Estimated by a model fitted to DFT

ML-predicted r²SCAN+rVV10 predicts that PdGa(100) [P2₁3] on a Hf₂N₂S(01-11) [P-3m1] substrate (remark: this method failed a lab check: work of separation) has a work of separation of 1.2 J/m^2.